NbCoRe [C2/m, No. 12] / ML-r²SCAN+rVV10 / ratio of absorption cross-section to particle volume for a small sphere suspended in water at wavelengths of 700 to 1350 nm: 3.24 μm²/μm³
Chevrel phase EuMo6S8 / ML-DFT-r2SCAN / ratio of absorption cross-section to particle volume for a small sphere suspended in water at wavelengths of 700 to 1350 nm: 1.97 μm²/μm³
Li3MgAg6 [P21/m] / ML-DFT-r2SCAN / ratio of absorption cross-section to particle volume for a small sphere suspended in water at wavelengths of 700 to 1350 nm: 1.27 μm²/μm³
GaSe2 [R-3m, No. 166] / ML-r²SCAN+rVV10 / ratio of absorption cross-section to particle volume for a small sphere suspended in water at wavelengths of 700 to 1350 nm: 8.20 μm²/μm³